Surrogate-model predictions

Formula	Functional	Remark	Result
Sr(111) on LiGaO2(100) (β-NaFeO2 structure)	surrogate r²SCAN+rVV10	this method failed a lab check: a work of adhesion's change between two substrates	interface separation energy 2.3 J/m2
α-CaF₂(110)/rhombohedral AgInO₂(01-12)	surrogate r²SCAN+rVV10	-	work of separation per unit area 0.7 J/m2